Machine-learning estimates, not calculations

crystalline InGaZnO4, with Ga and Zn ordered in rows, Ge_In-V_In complex by ML-HSE06 → binding energy of the complex formed via Ge_In(+1) + v_In(-3) → Ge_In–v_In(-2) 1.3 eV
hexagonal La2O3, Cl substituting for O next to Zn replacing a La atom by ML-HSE06 → binding energy (positive if they attract) (between neutral defects) 5.44 eV
alpha-quartz SiO2, Fe on Si's site next to P on Si's site by estimated HSE06 (remark: shallow levels aren't counted) → transition level above valence band (+1/0) 1.18 eV
bulk 2H-WSe2, Na interstitial beside a N_Se substitution by estimated HSE06 → complex binding energy for total charge 0 0.59 eV
3C-SiC, nearest-neighbour configuration of one Ti atom in place of a host C atom and Cu on the C sublattice by estimated HSE06 (remark: shallow levels aren't counted) → ε(+3/+2) measured down from the conduction band edge 2.2 eV
monoclinic HfO2 in P21/c, Li on Hf's site next to Nb on Hf's site by ML-HSE06 → complex binding energy, Li_Hf(0) + Nb_Hf(+1) → Li_Hf–Nb_Hf(+1) 0.26 eV
HfZrO4 in Pc, P occupying one O site and Ti at a site normally held by Zr side by side, an ordered alloy by ML-HSE06 → binding energy with the Fermi level at mid-gap 0.64 eV
silicon, C interstitial paired with a K interstitial by ML-predicted HSE06 → binding energy of the complex formed via C_i(-1) + K_i(+1) → C_i–K_i(0) 1.1 eV
C in Fd-3m, Mo_C substitution paired with oxygen in place of one carbon atom by ML-estimated HSE06 (remark: shallow levels aren't counted) → position of the -1/-2 level above the VBM 5.19 eV
β-Si3N4, complex of one In atom in place of a host Si atom and one Se atom in place of a host N atom at nearest-neighbour separation by ML-HSE06 → association energy for In_Si(-1) + Se_N(+1) → In_Si–Se_N(0) 0.73 eV
wurtzite ZnO, one Cl atom in place of a host O atom and an extra Li atom between lattice sites side by side by estimated HSE06 → binding energy when E_F lies at mid-gap -0.43 eV
θ-Al2O3, Hf on the Al site paired with interstitial Mn by ML-estimated HSE06 → energy released by the reaction Hf_Al(+1) + Mn_i(+2) → Hf_Al–Mn_i(+3) -1.07 eV